Machine-learning estimates for real and hypothetical materials (not first-principles results).

## Be4GeTe3As8 (#5), (201) facet
ML-r2SCAN results
ionization energy: 5.14 eV

## PtTe7Se32 (Cmc21)
ML-r²SCAN+rVV10 results
predicted bandgap energy: 0.58 eV